# Properties predicted by machine learning for materials that may not exist (not simulated directly)

Pr2Pd4P3(001) surface in I-4m2 / ML-r²SCAN / surface energy 1.29 J/m²
YVGa(010) surface in Imma / ML-r²SCAN / surface energy 1.48 J/m²
SrRuSb in P4/nmm, (201) surface / ML-r²SCAN / surface energy 0.77 J/m²
Zn2Fe4Ag3O9 in Cmmm, (010) surface / ML-r2SCAN+rVV10 / surface energy 0.99 J/m²
ruthenium dioxide(310) surface in P42/mnm / ML-r2SCAN+U / surface energy 1.65 J/m²
Gd2SiGeO2 in P4/nmm, (001) surface / ML-r²SCAN / surface energy 1.04 J/m²
Eu2GeSe4(10-1) surface in P21/m / ML-r2SCAN+rVV10 / surface energy 0.46 J/m²
Sc6UN8 in Fm-3m, (100) surface / ML-r²SCAN / surface energy 1.17 J/m²
Th2Pt2Au(10-10) surface in P6/mmm / ML-r²SCAN / surface energy 1.34 J/m²
TlCoS2 in R3m, (0001) surface / ML-r²SCAN / surface energy 0.20 J/m²
HgLu6S8 in Fm-3m, (100) surface / ML-r²SCAN / surface energy 0.59 J/m²
Li6BeO4(102) surface in Pmmn / ML-r²SCAN / surface energy 0.76 J/m²
Zr5AgHg2(213) surface in I4/mcm / ML-r²SCAN / surface energy 1.58 J/m²
Cs2InBTe5(110) surface in P-1 / ML-r2SCAN+rVV10 / surface energy 0.21 J/m²
NaInTi2O6(110) surface in Pmn21 / ML-r²SCAN / surface energy 1.13 J/m²
Y2Se3 in Cc, (101) surface / ML-r²SCAN / surface energy 0.53 J/m²
Pr2Ni2I(20-21) surface in P63/mmc / ML-r2SCAN+rVV10 / surface energy 0.97 J/m²
TaRh31(100) surface in Pm-3m / ML-r²SCAN / surface energy 2.58 J/m²
Gd3Sc2Ag5Te6S4(310) surface in Fdd2 / ML-r²SCAN / surface energy 0.44 J/m²
Al5Co3Ni2(31-1) surface in C2/m / ML-GGA-PBEsol / surface energy 2.16 J/m²
Pu3SnO8(121) surface in Pca21 / ML-r²SCAN / surface energy 1.08 J/m²
Ca5CuAl3(0001) surface in P63/mcm / ML-r²SCAN / surface energy 0.64 J/m²
Ga2SiN3(001) surface in I-4m2 / ML-r²SCAN / surface energy 1.68 J/m²
SrCo2Ge2(101) surface in I4/mmm / ML-r²SCAN / surface energy 1.32 J/m²